Rough figures, taken from calculations and perturbed at random

{"formula": "cubic C", "sg": "Fd-3m", "case": "Si_C-C_i pair", "xc": "approximate HSE", "binding energy Eb ((Si_C–C_i)²⁻ formed from Si_C⁰ + C_i²⁻, energy cost of separating the pair) [eV]": 2.98}
{"formula": "monoclinic ZnGaInO4", "sg": "P2/m", "case": "silver interstitial migration, ordered crystalline, 1+ charge state", "xc": "approximate HSE", "migration energy barrier along the [0 1 0] direction [eV]": 0.6}
{"formula": "Si", "case": "S_Si-Zn_Si pair", "xc": "approximate HSE", "remark": "at or just beyond a band edge in HSE06", "trap level Et − Ev (-/0) [eV]": 1.38}
{"formula": "GaAs", "case": "Ga_As-Li_i pair", "xc": "approximate HSE", "binding energy Eb ((Ga_As–Li_i)⁰ formed from Ga_As⁻ + Li_i⁺, energy cost of separating the pair) [eV]": 0.62}
{"formula": "α-Al2O3", "sg": "R-3c", "case": "Ti_Al-Zr_Al pair", "xc": "approximate HSE", "trap level Et − Ev (-/0) [eV]": 6.31}
{"formula": "anatase TiO2", "sg": "I41/amd", "case": "Al_Ti-Y_Ti pair", "xc": "approximate HSE", "binding energy Eb (n-type limit, EF = Ec, energy cost of separating the pair) [eV]": -0.04}
{"formula": "h-BN", "case": "C_B-O_N pair", "xc": "approximate HSE", "binding energy Eb ((C_B–O_N)⁺ formed from C_B⁰ + O_N⁺, energy cost of separating the pair) [eV]": -0.82}
{"formula": "monoclinic HfO2", "sg": "P21/c", "case": "N on O's site next to Nb on Hf's site", "xc": "approximate HSE", "binding energy Eb ((N_O–Nb_Hf)²⁻ formed from N_O⁻ + Nb_Hf⁻, energy cost of separating the pair) [eV]": -0.06}
{"formula": "C-type Sc2O3", "case": "N_O-N_O pair", "xc": "approximate HSE", "binding energy Eb ((N_O–N_O)²⁺ formed from N_O⁰ + N_O²⁺, energy cost of separating the pair) [eV]": 3.89}
{"formula": "InP", "case": "selenium–vacancy pair moving on the phosphorus sublattice, neutral charge state", "xc": "approximate r²SCAN", "migration energy (Em) for three-dimensional transport [eV]": 2.85}
{"formula": "rhombohedral LaAlO3", "sg": "R-3c", "case": "Ca on La's site next to Ca on La's site", "xc": "approximate HSE", "binding energy Eb ((Ca_La–Ca_La)⁰ formed from Ca_La⁰ + Ca_La⁰, energy cost of separating the pair) [eV]": -0.16}
{"formula": "GaN", "case": "O_N-F_i pair", "xc": "approximate HSE", "remark": "F_i can rearrange into a lower defect", "binding energy Eb (neutral defects, energy cost of separating the pair) [eV]": 4.12}
{"formula": "bixbyite In2O3", "case": "O_i", "xc": "approximate HSE", "trap level Et − Ev (0/+) [eV]": 0.85}
{"formula": "tetragonal HfSiO4", "sg": "I41/amd", "case": "Y_Hf", "xc": "approximate HSE", "trap level Et − Ev (-/0) [eV]": -0.35}
{"formula": "4H-SiC", "case": "Sc_Si-Sc_Si pair", "xc": "approximate HSE", "trap level Et − Ev (-/0) [eV]": 0.17}
{"formula": "monoclinic ZrO2", "sg": "P21/c", "case": "C on O's site next to Y on Zr's site", "xc": "approximate HSE", "remark": "C_O–Y_Zr(+5) may not be converged", "trap level Et − Ev (3+/5+) [eV]": 2.33}
{"formula": "GaSb", "case": "platinum interstitial migration, neutral charge state", "xc": "approximate HSE", "migration energy (Em) for three-dimensional transport [eV]": 0.56}
{"formula": "2H-MoS2", "sg": "P63/mmc", "case": "Nb_Mo-P_S pair", "xc": "approximate HSE", "binding energy Eb ((Nb_Mo–P_S)²⁻ formed from Nb_Mo⁻ + P_S⁻, energy cost of separating the pair) [eV]": -0.69}
{"formula": "tetragonal ZrSiO4", "sg": "I41/amd", "case": "nitrogen interstitial migration, zircon-type, 3+ charge state", "xc": "approximate HSE", "migration energy (Em) for three-dimensional transport [eV]": 3.04}
{"formula": "ZnTe", "case": "Cl_Te-Vac_Zn pair", "xc": "approximate HSE", "binding energy Eb ((Cl_Te–Vac_Zn)⁻ formed from Cl_Te⁺ + Vac_Zn²⁻, energy cost of separating the pair) [eV]": 1.1}
{"formula": "2H-WSe2", "sg": "P63/mmc", "case": "vacancy of Se next to a vacancy of W", "xc": "approximate HSE", "remark": "v_Se–v_W(-3) may not be converged", "binding energy Eb ((Vac_Se–Vac_W)³⁻ formed from Vac_Se⁻ + Vac_W²⁻, energy cost of separating the pair) [eV]": 1.54}
{"formula": "2H-WS2", "case": "C_S-Ta_W pair", "xc": "approximate HSE", "binding energy Eb (EF = Ev + Eg/2, energy cost of separating the pair) [eV]": -0.4}
{"formula": "β-Ga2O3", "sg": "C2/m", "case": "Ca on Ga's site next to In on Ga's site", "xc": "approximate HSE", "binding energy Eb ((Ca_Ga–In_Ga)⁺ formed from Ca_Ga⁺ + In_Ga⁰, energy cost of separating the pair) [eV]": 0.12}
{"formula": "MgO", "case": "Li_Mg-Ti_Mg pair", "xc": "approximate HSE", "binding energy Eb (n-type limit, EF = Ec, energy cost of separating the pair) [eV]": 0.23}